Surrogate-model predictions

Q: What does estimated HSE give for the complex formed by a Ta dopant on a Hf site and a B dopant on a Hf site in HfO2 (No. 29) (remark: shallow levels aren't counted)?
A: The (−6/−8) level's depth below the conduction band minimum is 0.05 eV.